Predictions of a model fitted to DFT for known or invented materials (not first-principles results).

We ran ML-DFT (r2SCAN) on a (22-43) slab of BaH2In9 (R-3m, no. 166) and found that its WF is 3.7 eV.
We ran ML-r²SCAN+rVV10 on a (10-1) slab of indium selenide In5Se (C2/m, no. 12) and found that its WF is 4.0 eV.
We ran ML-DFT (r2SCAN) on a (10-11) slab of Nb2PSe2 (P63/mmc, no. 194) and found that its WF is 4.9 eV.
We ran ML-DFT (PBEsol) on the (11-22) surface of Re5C3 (P63/mcm) and found that its WF is 5.0 eV.